Machine-learning estimates, not calculations

formula; theory; remark; W_sep [J m⁻²]
tetragonal ThSiO4(110) covered by trigonal ZrTe2(0001); ML-r²SCAN+rVV10; this method failed a lab check: work of separation; 0.3
tetragonal Cu2CdSnTe4(001) covered by tetragonal AgLaOS(001); ML-r²SCAN+rVV10; -; 0.9
Cmcm BaZnOS(110) on P-3m1 BaMg2As2(10-11); ML-r²SCAN+rVV10; -; 1.4
Au(001)/MgWO4(−111) (wolframite type); ML-r²SCAN+rVV10; this method failed a lab check: a work of adhesion's change between two substrates; 0.6
cubic Ir(111) covered by tetragonal RuO2(101); ML-r²SCAN+rVV10; -; 2.4
rhombohedral PdCoO2(0001) covered by tetragonal MoO2(001); ML-r²SCAN+rVV10; -; 2.8
orthorhombic CuSbS2(001) covered by tetragonal Pt2Si(112); ML-r²SCAN+rVV10; this method failed a lab check: work of separation; 1.1
rhombohedral Ba2NF(10-14) covered by cubic BaO(100); ML-r²SCAN+rVV10; -; 1.1